Surrogate-model predictions

beta-gallium oxide in No. 12, $\mathrm{As_{Ga}}$–$\mathrm{Fe_{Ga}}$ complex / ML-estimated DFT-HSE06 (remark: shallow levels aren't counted) / transition level above valence band (+2/+1): 2.77 eV
zinc selenide (ZnSe), $\mathrm{Ca_{Zn}}$–$\mathrm{Co_{i}}$ complex / ML-predicted DFT-HSE06 (remark: shallow levels aren't counted) / transition level above valence band (+2/+1): 0.4 eV
gallium nitride (GaN), $\mathrm{Hf_{Ga}}$–$\mathrm{Ni_{i}}$ complex / estimated DFT-HSE06 / binding energy (positive if they attract) (Hf_Ga(+1) + Ni_i(+1) → Hf_Ga–Ni_i(+2)): -0.47 eV
aluminum arsenide (AlAs), migration of the Ta interstitial, doubly positive / ML-predicted DFT-r2SCAN / migration barrier: 1.93 eV
rock salt zirconium nitride in No. 225, Zr-vacancy-assisted migration of Zr-site Fe / estimated DFT-r2SCAN / migration barrier: 3.47 eV
quartz (silica) in No. 154, $\mathrm{F_{O}}$–$\mathrm{Re_{Si}}$ complex / ML-predicted DFT-HSE06 / binding energy (positive if they attract) (F_O(+1) + Re_Si(+1) → F_O–Re_Si(+2)): -0.39 eV
α-Al2O3 in R-3c, C on O's site next to interstitial Cu / ML-estimated DFT-HSE06 / binding energy (positive if they attract) (C_O(+4) + Cu_i(+3) → C_O–Cu_i(+7)): -2.71 eV
cubic boron nitride, $\mathrm{Fe_{B}}$–$\mathrm{B_{i}}$ complex / surrogate DFT-HSE06 (remark: shallow levels aren't counted) / transition level above valence band (+1/0): 2.52 eV
germanium (Ge), $\mathrm{Sn_{Ge}}$–$\mathrm{Fe_{i}}$ complex / estimated DFT-HSE06 (remark: shallow levels aren't counted) / transition level below conduction band (+1/0): 0.24 eV
zinc telluride (ZnTe), Zn-vacancy-assisted migration of Zn-site Nb, singly positive / estimated DFT-HSE06 / migration barrier: 1.62 eV
c-indium oxide, $\mathrm{C_{i}}$–$\mathrm{Li_{i}}$ complex / ML-DFT-HSE06 / binding energy (positive if they attract) (Fermi level at mid-gap): -1.22 eV
zinc-blende GaAs in F-43m, Cd on Ga's site next to Sb on Ga's site / ML-DFT-HSE06 / binding energy (positive if they attract) (between neutral defects): 1.89 eV
YF3 in Pnma, Ta migration by the interstitial mechanism, orthorhombic, charge +5 / ML-predicted DFT-r2SCAN / migration barrier: 2.61 eV
aluminum nitride (AlN), $\mathrm{Sn_{Al}}$–$\mathrm{V_{Al}}$ complex / estimated DFT-HSE06 / binding energy (positive if they attract) (Sn_Al(+1) + v_Al(+1) → Sn_Al–v_Al(+2)): -0.43 eV
3C-silicon carbide in No. 216, $\mathrm{C_{Si}}$–$\mathrm{Cl_{i}}$ complex / ML-predicted DFT-HSE06 (remark: shallow levels aren't counted) / transition level above valence band (+1/0): 2.13 eV
gallium phosphide (GaP), defect pair of substitutional S on the P site and the vanadium interstitial / ML-predicted DFT-HSE06 / binding energy (positive if they attract) (between neutral defects): 0.49 eV
zinc oxide (ZnO), $\mathrm{Re_{Zn}}$–$\mathrm{Ta_{Zn}}$ complex / ML-estimated DFT-HSE06 (remark: shallow levels aren't counted) / transition level above valence band (+6/+5): 0.34 eV
rutile tin dioxide, $\mathrm{C_{O}}$–$\mathrm{P_{Sn}}$ complex / surrogate DFT-HSE06 (remark: shallow levels aren't counted) / transition level above valence band (+7/+5): 0.62 eV
ZnS in F-43m, I migration by the interstitial mechanism, zinc-blende, charge +1 / ML-predicted DFT-HSE06 / migration barrier: 0.75 eV
silicon (Si), $\mathrm{Mg_{Si}}$–$\mathrm{Li_{i}}$ complex / estimated DFT-HSE06 (remark: shallow levels aren't counted) / transition level above valence band (0/-1): 0.26 eV
IGZO (InGaZnO$_{4}$) in No. 10, $\mathrm{V_{In}}$–$\mathrm{V_{Zn}}$ complex, an ordered alloy / ML-predicted DFT-HSE06 / binding energy (positive if they attract) (v_In(0) + v_Zn(+1) → v_In–v_Zn(+1)): 1.02 eV
monoclinic ZrO2 in P21/c, Ca on Zr's site next to interstitial Cl / estimated DFT-HSE06 (remark: shallow levels aren't counted) / transition level above valence band (+1/-1): 1.25 eV
rhombohedral lanthanum aluminate in No. 167, $\mathrm{Ti_{La}}$–$\mathrm{Li_{i}}$ complex / estimated DFT-HSE06 (remark: shallow levels aren't counted) / transition level above valence band (+2/+1): 3.05 eV
2H-molybdenum disulfide in No. 194, $\mathrm{Re_{Mo}}$–$\mathrm{Ti_{Mo}}$ complex / ML-estimated DFT-HSE06 (remark: shallow levels aren't counted) / transition level above valence band (0/-1): 0.21 eV